Approximate values from a learned model for real and hypothetical materials

1. CaGe2O5 (Pbam), (100) surface: ML-r2SCAN ionization potential (IP) 6.97 eV